Estimates from a network trained on simulations for possibly hypothetical materials (not simulated directly)

We ran ML-DFT (r2SCAN) on YLu$_2$Mn$_4$GaFe [P$\bar{6}$, #174] and found that its formation energy from the elements is -0.2 eV per atom.

When RbAgMgF$_6$ [F$\bar{4}$3m, #216] is calculated with ML-r2SCAN+U, the formation energy from the elements is -2.5 eV per atom.

We ran ML-DFT (r2SCAN) on Ca$_3$Ni$_2$Li$_2$ [Pbcm, #57] and found that its formation energy from the elements is 0.0 eV per atom.

When BeNiP$_2$O$_7$ [C2, #5] is calculated with ML-r2SCAN+U, the formation energy from the elements is -2.4 eV per atom.